Q: What does ML-r²SCAN+U give for CdHoF5 (P212121) (remark: 4f levels left out)?
A: The band gap pressure coefficient is 31 meV/GPa.

Q: What does ML-r²SCAN give for BaZrN2 (I-42d, tetragonal)?
A: The ab-plane effective electron mass is 0.6 m₀.

Task: estimate the ML-r²SCAN result for BaMg2Fe2O8 (R-3, rhombohedral).
Answer: hole effective mass along c 8 m₀

Task: estimate the ML-r²SCAN+rVV10 result for amorphous Zr71Nb21Sn8 oxide (remark: a learned potential made the glass).
Answer: average nearest-neighbor bond length 2.10 Å

Task: estimate the ML-r²SCAN result for Li2ZrWO6 (R3, rhombohedral) (at 300 K).
Answer: κ_lat 5 W/mK

Q: What does ML-r²SCAN give for BaMg2Sn (P4/nmm, tetragonal)?
A: The unscreened Drude ħω_p is 2.6 eV.

Q: What does ML-r²SCAN give for BaMgSiSn2 (I-4m2, tetragonal)?
A: The absorption cross section per unit volume of a small sphere in water from 700 to 1350 nm is 4.4 μm²/μm³.

Q: What does ML-r²SCAN give for RhPdTaO6 (P42nm)?
A: The elastic constant C33 is 456 GPa.